Surrogate-model predictions

Si2N2O (Cmc21), V_N-Ga_Si by estimated hybrid DFT (HSE06) → association energy (neutral pair from neutral constituents, energy cost of separating the pair) 4.28 eV
monoclinic ZrO2 (P21/c), La on Zr's site next to interstitial Zr by estimated hybrid DFT (HSE06) → association energy (La_Zr^- + Zr_i^+ → (La_Zr-Zr_i)^0, energy cost of separating the pair) 0.6 eV
4H-SiC (P63mc), B_Si-Au_C by estimated hybrid DFT (HSE06) → association energy (EF at midgap, energy cost of separating the pair) 1.51 eV
monoclinic HfO2 (P21/c), V_O-P_Hf by ML-hybrid DFT (HSE06) → association energy (EF at midgap, energy cost of separating the pair) 0.63 eV